Estimates, from a fitted model

# ML-estimated enthalpy of formation [eV/atom]; ML-estimated modulus of compression [GPa]; ML-estimated polycrystalline Young's modulus [GPa]
Cu2PClO4: -1.57, 63, 87
CrGe2: -0.04, 120, 206
PrIn0.9Cu1.1: -0.42, 66, 77
K2HfBr6: -1.89, 14, 18.4
Cd2Sr2N7: -0.16, 68, 85
SrDy2Li2Cl2O10: -2.03, 62, 76
Ba0.21Eu0.79O: -3.13, 100, 125
SrNaVO4: -2.77, 63, 83